Rough figures, taken from calculations and perturbed at random.

For tetragonal zinc gallium selenide (100) on hexagonal copper aluminum oxide (10-10), the conduction offset (film less substrate) expected from approximate r2SCAN+rVV10 with HSE06 band edges is about -1.1 eV.
For V_Ni-mediated Ga_Ni diffusion in fcc Ni (Fm-3m), the approximate r²SCAN activation energy of diffusion is 2.32 eV.
Question: For F_i at the In0.5Ga0.5P/GaAs(001) heterointerface (1.56 × 10¹⁴ atoms per square centimeter), what is the segregation energy (from the interior of GaAs) in approximate r²SCAN? Answer: -0.3 eV.
Approximate r²SCAN puts the segregation energy (from the interior of In0.5Al0.5P) for Zn replacing Al, Ga or In at the interface of In0.5Al0.5P grown on (001) In0.5Ga0.5P (1.55 × 10¹⁴ atoms per square centimeter) at about -0.13 eV.
For the interface of Si0.5Ge0.5 grown on (001) germanium (remark: the alloy is an ordered stand-in), we find the approximate HSE06 valence band offset (Si0.5Ge0.5 less Ge) to be -0.06 eV.
Note that the approximate HSE06 transition level above valence band (+1/0) for a C substitutional on Si (C_Si) in β-Si3N4 is about 0.76 eV.
The free energy of segregation to grain boundaries obtained with approximate r²SCAN for osmium in tungsten at 750 K is -1.29 eV.
Here the segregation energy (from the interior of In0.5Al0.5As) for N in place of As or P at the interface of In0.5Al0.5As on InP(001) (1.43×10¹⁴ per cm²) is given by approximate HSE06 as 0.2 eV.
System: a pair made of a S substitutional on O and a Sc substitutional on Hf (S_O–Sc_Hf) in monoclinic HfO2 (remark: a level of S_O–Sc_Hf may be missing); functional: approximate PBE0; transition level above valence band (+1/-1): about 2.65 eV.
When a N substitutional on O (N_O) in rutile SnO2 (P42/mnm) is treated with approximate HSE06, the metastable transition level above valence band (+1/0) is about 0.27 eV.
This section concerns a pair made of a Si substitutional on Sb and a vacancy on the Sb sublattice (Si_Sb–V_Sb) in cubic GaSb (remark: Si_Sb–v_Sb can rearrange into a lower defect), whose metastable transition level above valence band (0/-1) in approximate HSE06 is about 0.7 eV.
For a pair made of an Al substitutional on Hf and a N substitutional on O (Al_Hf–N_O) in HfZrO4 (Pc, chemically ordered alloy), the binding energy (positive if they attract) (between neutral defects) at the approximate HSE06 level of theory is about 1.51 eV.
